Estimated by a model fitted to DFT

Crystal & Method & Remark & Interfacial work of separation [J/m2] \\
\hline
CoGa$_3$(100) deposited on Rh$_2$S$_3$(100) & ML-predicted r2SCAN+rVV10 & this method failed a lab check: work of separation & 1.98 \\